{"formula": "KAlH2", "sg": "Cmcm", "xc": "ML-r2SCAN", "electronic band gap at the r2SCAN level without SOC [eV]": 1.16}
{"formula": "orthorhombic Nd2S3", "xc": "ML-r2SCAN", "remark": "4f levels left out", "electronic band gap at the r2SCAN level without SOC [eV]": 0.92}
{"formula": "Ba3AsP", "sg": "Cmmm, orthorhombic", "xc": "ML-r2SCAN", "electronic band gap at the r2SCAN level without SOC [eV]": 0.41}
{"formula": "InUO4F", "sg": "C2/m, monoclinic", "xc": "ML-r2SCAN", "electronic band gap at the r2SCAN level without SOC [eV]": 2.47}
{"formula": "BiInTeSe2", "sg": "P2_1/m, monoclinic", "xc": "ML-r2SCAN", "electronic band gap at the r2SCAN level without SOC [eV]": 1.06}
{"formula": "La3AsS5Br2", "sg": "Cc", "xc": "ML-r2SCAN", "electronic band gap at the r2SCAN level without SOC [eV]": 2.59}
{"formula": "ScAg(SO4)2", "sg": "P-3m1, trigonal", "xc": "ML-r2SCAN", "electronic band gap at the r2SCAN level without SOC [eV]": 3.89}
{"formula": "K2Na3GaH8 (potassium sodium gallium hydride)", "sg": "Fddd, orthorhombic", "xc": "ML-r2SCAN", "electronic band gap at the r2SCAN level without SOC [eV]": 3.99}